To the reader: each result here is what a machine-learned model estimates the named functional would give, not a calculation or measurement. Some random noise has been added.

Estimated HSE06 puts the neutral-pair binding energy (positive when the pair is more stable than its separate neutral parts) for a single Cr interstitial directly beside Fe substituting for Si in Si3N4 at 5.2 eV.
If you need the impurity-modified work of separation for TiN(001) on Al-ended Ti2AlC(0001) (211 MAX structure) with S at a coverage of 1/2 ML trapped beneath the film (remark: not checked against measurements), estimated r2SCAN gives 0.7 J/m².
Next is one Nb atom in an interstitial position and one Hf atom in place of a host Si atom in adjacent positions in the silicon lattice, where estimated HSE06 puts the pair binding strength (energy by which the neutral pair lies below its separate neutral constituents) at 1.3 eV.
Turning to the first-neighbour pair formed by Ti at a site normally held by Zr and one B atom in an interstitial position in ZrO2 (P21/c), the estimated HSE06 neutral binding energy (referenced to the two isolated neutral defects, positive if pairing is favoured) amounts to about 1.67 eV.
With exchange and correlation described by estimated r2SCAN, the interfacial work of separation (both surfaces relaxed, impurity retained by the one that binds it more strongly) for the interface between Sb(0001) and B-ended aluminium diboride-type ZrB2(0001) containing F at an areal density of 8.7 nm^-2 (remark: not checked against measurements) is 0.43 J/m².
For reference, the estimated r2SCAN segregation energy (negative when the best interface site is more stable than a site inside the semiconductor) for one Ta atom in an interstitial position at the interface between ScGe (CrB type) and Si(001) (remark: an idealized interface) is about -2.9 eV.
In the estimated HSE06 description of a vacancy whose nearest neighbours include four In in germanium with one Zr atom in an interstitial position attached, the interstitial binding energy (relative to the existing neutral cluster and a distant neutral interstitial, positive if bound) is 1.45 eV.
Estimated relaxed separation work for Os(0001) deposited over 5.8 atoms/nm² of Mn on PdCoO2(01-12) (delafossite structure) (remark: this method has passed no lab check, and failed one on pairs that react) (estimated r2SCAN+rVV10): 2.7 J/m².
Our estimated HSE06 estimate of the trapping energy (energy released when the neutral cluster binds one more neutral interstitial) for the Cl interstitial trapped by a vacant site bordered by two Sb in substitutional positions in Ge is about 2.2 eV.
The predicted binding energy (neutral pair relative to its separate neutral parts, positive if bound) for one Hf atom in an interstitial position taken up by a vacancy on the S sublattice in bulk 2H-MoS2, using estimated HSE06, is about 1.83 eV.
With estimated HSE06, the binding energy (drop in energy from two distant neutral defects to one neutral pair) for C at an interstitial site with Mo substituting for W as its nearest neighbour in bulk 2H-WSe2 is 1.0 eV.
Modelling the nearest-neighbour pair of C at a site normally held by W and a single Li interstitial in bulk 2H-WSe2 with estimated HSE06, one finds that the binding energy (neutral pair relative to its separate neutral parts, positive if bound) is 1.85 eV.
In estimated r2SCAN, the interfacial segregation energy associated with the Cu interstitial at the amorphous Al0.7Ca0.3O1.35/SiGe3(001) interface (remark: an idealized interface; a learned potential made the glass) is -0.7 eV.
For reference, the estimated HSE06 pairing energy (isolated neutral defects minus neutral pair, positive if bound) for germanium with the Au-on-Ge substitution sitting right next to one Na atom in place of a host Ge atom is 1.73 eV.
The predicted pairwise binding energy for a complex of one S atom in an interstitial position and interstitial Cu at nearest-neighbour separation in SnO (remark: all defects neutral), using estimated HSE06, is about 0.4 eV.
The table lists the estimated r2SCAN impurity-modified work of separation for the W(110)/rock salt-type HfN(110) stack with a sheet density of 1.3e15 S atoms per cm² between the layers (remark: not checked against measurements) as 1.8 J/m².
Going by estimated HSE06, the stepwise interstitial binding energy for the vacancy-centred N2V cluster in silicon after capturing the Pt_i defect (remark: all defects neutral) should be 2.5 eV.
In the estimated r2SCAN description of Pt at an interstitial site in the interfacial region of amorphous Ta0.7La0.3O2.2/Si(001) (remark: an idealized interface; a learned potential made the glass), the segregation energy (final minus initial energy as the dopant leaves the semiconductor interior for the best interface site) is -0.6 eV.
